amorphous Ge27Te62Se11 by ML-r²SCAN (remark: a learned potential made the glass) → static relative permittivity ε<sub>r</sub> 23.6
Ba<sub>3</sub>B<sub>10</sub>O<sub>17</sub>Br<sub>2</sub> (P-3m1) by ML-r²SCAN (remark: without LO-TO splitting) → highest Γ-point phonon frequency 1481 cm^-1
TmErO<sub>4</sub> (Cc) by ML-HSE06, on the structure from r2SCAN+rVV10 → high-frequency dielectric constant (HSE06) 3.72
glassy silicon lanthanum aluminum oxide (La/(Si+La+Al) = 0.34, Al/(Si+La+Al) = 0.02) by ML-r²SCAN (remark: a learned potential made the glass) → formation energy per atom -3.21 eV atom⁻¹
Y<sub>2</sub>CsAsS<sub>2</sub> (P-3m1), missing S atom, growth conditions giving the lowest defect formation energy by ML-r2SCAN with HSE06 band edges (remark: further charges may be stable) → defect formation energy at mid-gap 0.04 eV
Ni3FeSe4 (P-43m), (100) surface by ML-r²SCAN → workfunction 5.01 eV
Zr impurity in Al at T = 400 K by ML-r²SCAN → GB segregation free energy -0.47 eV
zirconium osmium sulfide (ZrOsS<sub>4</sub>) (I4<sub>1</sub>md) by ML-r2SCAN+U → estimated band gap 0.11 eV
IrCu on an a-SiO<sub>2</sub> substrate by ML-r²SCAN (remark: a learned potential made the glass; this method failed a lab check) → Φ<sub>m</sub>,eff 4.27 eV
AgMg(110) coating on β-YF3-type YF<sub>3</sub>(001) by ML-r2SCAN+rVV10 with HSE06 band edges → Φ<sub>Bn</sub> 3.01 eV
Pt(110)/single-layer PbI<sub>2</sub> contact by ML-r2SCAN+rVV10 → unrelaxed work of separation W<sub>sep</sub> 1.36 J m⁻²
YMnO3 (Pm-3m), (221) surface by ML-r²SCAN → energy of adsorption of OH (r²SCAN meta-GGA) -0.71 eV
SiC (silicon carbide) (P3m1), Al substitutional on Si, growth conditions giving the lowest defect formation energy by ML-r2SCAN with HSE06 band edges (remark: further charges may be stable) → defect formation energy at mid-gap 0.71 eV
potassium vanadium oxide (KV<sub>3</sub>O<sub>6</sub>) (I-4) by ML-HSE06 → estimated band gap 1.78 eV
C<sub>24</sub>H<sub>24</sub>N<sub>10</sub>O<sub>2</sub>Pd (P-1) by ML-r2SCAN+rVV10 → hole mass 11.5 mₑ
Zr-Co-Zn compound Zr<sub>6</sub>CoZn<sub>2</sub> (P-62m), Zn/Zr site exchange, charge: 0 by ML-r²SCAN → ΔE for site exchange of a nearby atom pair 1.10 eV
O-terminated diamond(001)/PdSi interface by ML-r²SCAN → areal energy density of the interface -1.92 J m⁻²
O-terminated diamond(110)/ZrIr<sub>2</sub> interface by ML-r2SCAN with HSE06 band edges (remark: this method failed a lab check) → Φ<sub>Bn</sub> 3.65 eV
glassy MgZrON (40.7 at.% Mg, 8.3 at.% Zr, 38.2 at.% O and 12.7 at.% N) by ML-r2SCAN+rVV10 (remark: a learned potential made the glass) → Young's modulus (Y) 127 GPa
Bi<sub>2</sub>Te<sub>2</sub>S(0001) with a Mo(100) overlayer by ML-r2SCAN+rVV10 (remark: this method failed a lab check) → work of separation per unit area 2.19 J m⁻²
calcium zirconium sulfide (CaZr<sub>3</sub>S<sub>6</sub>) (C2/m), (001) surface by ML-r2SCAN+rVV10 → surface energy σ 0.61 J m⁻²
cesium potassium platinum telluride (Cs<sub>5</sub>KPtTe<sub>2</sub>) (Amm2) by ML-HSE06 → estimated band gap 2.40 eV
HfMnMg4 (F-43m), (211) surface by ML-r²SCAN → surface energy σ 1.08 J m⁻²
Y-Ti-In-Fe compound YTi<sub>5</sub>In<sub>9</sub>Fe<sub>6</sub> (P-1), (01-1) surface by ML-RPBE → OH adsorption energy (RPBE) -1.28 eV